# Approximate values from a learned model for known or invented materials (not first-principles results)

When the Ga(010)/arsenene monolayer contact is calculated with ML-r2SCAN+rVV10 with HSE06 band edges (remark: this method failed a lab check), the n-type Schottky barrier height is 0.72 eV.